Machine-learning estimates, not calculations

Compound; Method; Remark; Work of separation W_sep [J/m^2]
Fm-3m HfB12(110) on F-43m ZnS(100); estimated r2SCAN+rVV10; this method failed a lab check: work of separation; 1.94
Ta3B2(110) on V2AlC(10-10); estimated r2SCAN+rVV10; -; 3.15
Pb(111) on ZnAl2O4(001) (spinel structure); estimated r2SCAN+rVV10; this method failed a lab check: a work of adhesion's change between two substrates; 0.45
TbHg(110) on Ni3C(11-23); estimated r2SCAN+rVV10; -; 3.46
Im-3m W(100) on P63/mmc Mg(10-11); estimated r2SCAN+rVV10; -; 3.29
Fm-3m Ni(110) on P6/mmm LaCu2(10-11); estimated r2SCAN+rVV10; -; 3.39
Be(0001) on TiSi(210) (FeB structure); estimated r2SCAN+rVV10; this method has passed no lab check, and failed one on pairs that react; 2.66
PdCoO2(0001) on VFeSb(100); estimated r2SCAN+rVV10; this method failed a lab check: work of separation; 3.9
CuBS2(101) on Sr3Sn2O7(100); estimated r2SCAN+rVV10; -; 0.83
P4/nmm BiOF(001) on Fm-3m LaN(100); estimated r2SCAN+rVV10; -; 1.21
Ba2ZrS4(001) on CsCuO(100); estimated r2SCAN+rVV10; -; 0.57
InGaN2(100) [wurtzite (11-20)] on Co3O4(100); estimated r2SCAN+rVV10; -; 2.91